Approximate values: calculated results with some random noise added.

Question: For Os dissolved in Pd at 500 K, what is the free energy of grain boundary segregation in approximate DFT (r2SCAN)? Answer: about -0.3 eV.
Density functional theory with approximate hybrid DFT (HSE06) puts the (+/0) donor level above the valence band for F on O's site next to Ti on Hf's site in HfSiO4 (I41/amd) at 3.3 eV.
We report the approximate hybrid DFT (HSE06) ΔE_m ([0 0 1] direction) for In migration by the interstitial mechanism in GeO2 (P3121, α-quartz, charge +1) (remark: The lowest form's or the saddle's largest moves, in the smaller cell and then in HSE06, add up to over 0.8 Å, so HSE06's value is less sure) as 0.30 eV.
In approximate r²SCAN+rVV10, the work of separation associated with a ZrMo2(111) [Fd-3m]/Zr2Ni(110) [I4/mcm] stack is about 5.39 J/m².
If approximate DFT (r2SCAN) is used for diffusion of titanium-site nickel via titanium vacancies in titanium (Ti) (P63/mmc, hexagonal, hcp), the resulting migration energy in the (0 0 1) plane is about 1.2 eV.
At the approximate hybrid DFT (HSE06) level, the metastable (0/-) acceptor level below the conduction band for the aluminum–nitrogen complex (Al_Ge–N_Ge) in diamond-cubic germanium is 0.57 eV.
If you need the migration energy in the (0 0 1) plane for carbon diffusing interstitially in molybdenum(IV) sulfide (MoS2) (P63/mmc, hexagonal, bulk 2H, q = 0), approximate DFT (r2SCAN) gives 1.89 eV.
Going by approximate DFT (r2SCAN), the energy of segregation per defect for a Σ = 11 (113) CSL boundary in copper modeled in a 2-fold cell with one O atom in void 1 and another in void 2 should be -0.98 eV.
The approximate PBE0 functional places the (+/0) donor level above the valence band for the zinc–hydrogen complex (Zn_Sn–H_i) in rutile tin(IV) oxide (P42/mnm, tetragonal) (remark: the host may rearrange around Zn_Sn–H_i(+1)) at about 1.13 eV.
Estimated pair binding energy for neutral defects (positive = bound) for the fluorine–hydrogen complex (F_i–H_i) in low quartz (silicon(IV) oxide) (remark: F_i can rearrange into a lower defect) (approximate hybrid DFT (HSE06)): 6.16 eV.
Approximate r²SCAN (VASP, relaxed) puts the electron Schottky barrier shift Δφ_Bn for Ga substituting for Si in atomic plane 1 of the interface between amorphous Ti0.50(Si,Ge)0.50 and Si0.5Ge0.5 (site 1, coordinated by 2 Ge and 2 Si, sample 11) at 0.71 eV.
Going by approximate hybrid DFT (HSE06), the pair binding energy for Fermi energy at the valence band edge (positive = bound) for the boron–hydrogen complex (B_Si–H_i) in hafnon (hafnium(IV) silicate) should be 0.3 eV.
Our approximate DFT (r2SCAN) estimate of the energy to transfer the dopant from the GaAs interior to the interface for the copper interstitial at the interface between Al0.25Ga0.75As and the GaAs(001) substrate (1.56×10¹⁴ per cm²) is about -0.13 eV.
According to approximate hybrid DFT (HSE06), the metastable (7+/6+) transition level above the valence band for N on O's site in HfO2 (Pca21) (remark: the host may rearrange around N_O(+7); N_O(+7) may not be converged) equals 0.70 eV.
In the case of CdSe(10-10) covered by Pd2Si (remark: this method failed a lab check: a barrier's change between two contacts on one III–V crystal; this method failed a lab check: a barrier's change between two nitrides or other such compounds on Si or Ge), the hole injection barrier from approximate r²SCAN with HSE06 band edges is about 0.82 eV.
Within the approximate DFT (r2SCAN) approximation, the pair binding energy for (Al_C–V_C)^+ formed from Al_C^0 + V_C^+ (positive = bound) for Al on C's site next to a vacancy of C in C (Fd-3m) takes the value 7.3 eV.
The approximate hybrid DFT (HSE06) functional places the interface segregation energy E_seg with respect to bulk Si for Na in an interfacial interstitial site of the Si0.5Ge0.5/Si(111) heterostructure (1.95×10¹⁴ per cm²) (remark: the alloy is an ordered stand-in) at about -0.3 eV.
